# Predictions of a model fitted to DFT for materials that may not exist (not simulated directly)

In₄Mo₃Sc₂ (P2₁/c, no. 14) | ML-r2SCAN | mean interband ε2 from 800 to 2500 nm 37.8
CaPd2Au2 (P4/nmm) | ML-r2SCAN | mean interband ε2 from 800 to 2500 nm 32.7
B₆Ba₂C₄Cu₅La₃Ru₅ (C2/m, no. 12) | ML-r2SCAN | mean interband ε2 from 800 to 2500 nm 25.5
La₂PPtRu (P4/nmm, no. 129) | ML-r²SCAN+rVV10 | mean interband ε2 from 800 to 2500 nm 24.1
Ac₃CO₂ (P-3m1, no. 164) | ML-r2SCAN | mean interband ε2 from 800 to 2500 nm 5.9
Al₇Cu₂Zr₃ (R-3m, no. 166) | ML-r2SCAN | mean interband ε2 from 800 to 2500 nm 38.0
As₆Mo₂SnSr (P-3m1, no. 164) | ML-r2SCAN | mean interband ε2 from 800 to 2500 nm 16.2
Ca₃Rh₈Y (R3m, no. 160) | ML-r2SCAN | mean interband ε2 from 800 to 2500 nm 51.5
Nd₂Rh₂Sn (P4/mbm, no. 127) | ML-r2SCAN | mean interband ε2 from 800 to 2500 nm 43.1
Co₈GaPtRuSc (P-62m, no. 189) | ML-r2SCAN | mean interband ε2 from 800 to 2500 nm 53.5
ordered Dy₅Sn₁.₅Ge₁.₅ (P-62m, no. 189) | ML-r2SCAN | mean interband ε2 from 800 to 2500 nm 19.6
Cu₅PtZn₃ (Imm2, no. 44) | ML-r2SCAN | mean interband ε2 from 800 to 2500 nm 40.0
Au₂₅BaSn₃Zn₈ (Aea2, no. 41) | ML-r2SCAN | mean interband ε2 from 800 to 2500 nm 63.6
Ga₃MgSr₂Zn₄ (P-3m1, no. 164) | ML-r2SCAN | mean interband ε2 from 800 to 2500 nm 28.2
Ga₄IrSrY₂ (Amm2, no. 38) | ML-r2SCAN | mean interband ε2 from 800 to 2500 nm 27.6
CoCu₂ReSe₆ (R-3, no. 148) | ML-r²SCAN+U | mean interband ε2 from 800 to 2500 nm 16.4
GaNiTe (P3m1, no. 156) | ML-r2SCAN | mean interband ε2 from 800 to 2500 nm 15.0
Cu₂MgSr (R-3m, no. 166) | ML-r2SCAN | mean interband ε2 from 800 to 2500 nm 20.2
La₂Pt₁₅Zn₂ (R-3m, no. 166) | ML-r2SCAN | mean interband ε2 from 800 to 2500 nm 53.0
Ba2LaGaP4Pd2 (P3m1) | ML-r2SCAN | mean interband ε2 from 800 to 2500 nm 9.7
Cr₃W₄ (P6/mmm, no. 191) | ML-r2SCAN | mean interband ε2 from 800 to 2500 nm 55.6
Ga₅ScSi₄ (C2/m, no. 12) | ML-r2SCAN | mean interband ε2 from 800 to 2500 nm 44.6
CuNbSi (I422, no. 97) | ML-r2SCAN | mean interband ε2 from 800 to 2500 nm 40.3
Ti8RhCu3 (P4/mmm) | ML-r2SCAN | mean interband ε2 from 800 to 2500 nm 41.1